Rough figures, taken from calculations and perturbed at random

When the Ni interstitial [0] in wurtzite GaN is calculated with approximate r2SCAN, the migration barrier (within the (0 0 1) plane) is 0.42 eV. We ran approximate r2SCAN on N migration by the interstitial mechanism in TiO2 [I41/amd] (anatase, charge -1) and found that its migration barrier (within the (0 0 1) plane) is 2.45 eV.